Source of all values: a machine-learned model estimating the named method's output, not calculations or measurements. Some random noise has been added.

For As at a site normally held by Ge located at the Ge(001)/Rh boundary (remark: an idealized interface), estimated r²SCAN gives the bulk-to-interface transfer energy (dopant energy at the best interface site minus that in the semiconductor) as -0.94 eV.
Modelling a substitutional N atom at the plane of contact between ZrSi (FeB type) and Ge(001) (remark: an idealized interface) with estimated r²SCAN, one finds that the dopant segregation energy (best interface site relative to the semiconductor interior, negative if the interface is preferred) is -3.92 eV.
For substitutional P on the Ge site in the interfacial region of Sc₃Si₅/Ge(001) (remark: an idealized interface), the dopant segregation energy (positive if the dopant prefers the semiconductor interior to every interface site) expected from estimated r²SCAN is about -1.77 eV.
Estimated r²SCAN predicts the dopant segregation energy for a single F interstitial at the Si(001) face beneath a layer of ScGe (remark: an idealized interface) to be -2.7 eV.
Turning to a single B interstitial at the junction of Mo₂C and Si(110) (remark: an idealized interface), the estimated r²SCAN segregation energy (best interface site versus semiconductor bulk, negative values favour pile-up) amounts to -4.4 eV.
Estimated r²SCAN bulk-to-interface segregation energy for an interstitial Ni atom at the interface of SiGe(001) with an overlayer of TiGe₂ (remark: an idealized interface): -1.52 eV.
With exchange and correlation described by estimated r²SCAN, the dopant segregation energy (best interface site relative to the semiconductor interior, negative if the interface is preferred) for B on a host lattice site at the SiGe(001) face beneath a layer of RhSi (FeSi type) (remark: an idealized interface) is -0.5 eV.
For an extra Ag atom between lattice sites located at the Si(110)/ZrSi boundary (remark: an idealized interface), the dopant segregation energy (best interface site relative to the semiconductor interior, negative if the interface is preferred) expected from estimated r²SCAN is -1.6 eV.
For an interface between HfIr₃ and Si(111) containing one Se atom in place of a host Si atom (remark: an idealized interface), the segregation energy (energy change on moving the dopant from inside the semiconductor to its most stable interface site) at the estimated r²SCAN level of theory is -2.26 eV.
With estimated r²SCAN, the interface segregation energy for the Pd_i defect at the junction of Pd and Si(110) (remark: an idealized interface) is -2.05 eV.
For Al on the Ge sublattice at the junction of LaCu₂ and Ge(110) (remark: an idealized interface), the best-site segregation energy at the estimated r²SCAN level of theory is -0.76 eV.
The short answer is that the estimated r²SCAN best-site segregation energy (interface minus semiconductor interior) for As occupying one Si site at an interface site in the YGa₆ (relaxed from COD 1523759)/Si(001) stack (remark: an idealized interface) is about -0.6 eV.
The value we adopt for the estimated r²SCAN interfacial segregation energy (energy at the preferred interface site, taking the semiconductor interior as zero) of the Cl_i defect at the NiSi/Ge(110) interface (remark: an idealized interface) is about -2.59 eV.
Q: What is the estimated r²SCAN interfacial segregation energy for a single Mn interstitial at the buried interface of Zr₅Ge₃-covered Si(111) (remark: an idealized interface)? A: -2.0 eV.
The predicted interface segregation energy (lowest-energy interface site minus semiconductor bulk site) for the C_Ge substitutional defect at the boundary between Ge(001) and a film of ZrN (remark: an idealized interface), using estimated r²SCAN, is -0.2 eV.
For a single Ru interstitial in the interfacial region of Bi (arsenic type)/Ge(001) (remark: an idealized interface), we find the estimated r²SCAN segregation energy per dopant atom to be -1.01 eV.
Entry for Se occupying one Ge site at the buried interface of Y₅Ge₃-covered Ge(111) (remark: an idealized interface): estimated r²SCAN dopant segregation energy = -3.73 eV.
